| formula | symmetry | theory | remark | result |
|---|---|---|---|---|
| Si0.3125Ge0.6875/In0.5Ga0.5As0.875Sb0.125 on GaAs(110) | - | ML-HSE06 with spin–orbit coupling | this method failed a lab check | conduction-band offset (In0.5Ga0.5As0.875Sb0.125 minus Si0.3125Ge0.6875) -0.23 eV |
| trigonal Al2 As3 Ga9 Sc2 | P-3, trigonal | ML-DFT-r2SCAN | - | plasma frequency ωp 3.94 eV |
| interface of AgNbO3 with KSb0.5Nb0.5O3, coherently strained to (001)-oriented GdScO3 | - | an ML model of a dielectric-dependent hybrid with spin–orbit coupling | this method failed a lab check | valence-band offset (AgNbO3 minus KNb0.5Sb0.5O3) 1.12 eV |
| tetragonal Nb1 Ru5 V4 | P4/mmm, tetragonal | ML-DFT-r2SCAN | - | plasma frequency ωp 4.34 eV |
| monoclinic Hf1 Nb1 O4(010) | C2/m, monoclinic | ML-DFT-r2SCAN | - | ionisation energy 3.80 eV |
| orthorhombic Al2 Ir1 Y1 | Cmcm, orthorhombic | ML-DFT-r2SCAN | - | plasma frequency ωp 4.34 eV |
| amorphous Sb30S32Se38 | - | ML-r²SCAN+rVV10 | a learned potential made the glass | E-modulus 19.0 GPa |
| trigonal Cl3 Cs1 F3 K1 Zr1 | P-3, trigonal | ML-DFT-r2SCAN | - | shear modulus of elasticity 6.1 GPa |
| rhombohedral Br6 K1 Sb1 Tl2 | R3, rhombohedral | ML-DFT-HSE06 | - | predicted band-gap energy 3.48 eV |
| Ga5P7O17 | P1 | ML-r²SCAN+U | - | predicted band-gap energy 2.50 eV |
| rhombohedral Ag2 Al7 Ca2 Y1 | R-3m, rhombohedral | ML-DFT-r2SCAN | - | bulk modulus 76 GPa |
| rhombohedral Ni3 O5 Ti1 | R-3m, rhombohedral | ML-r²SCAN+U | - | shear modulus of elasticity 81 GPa |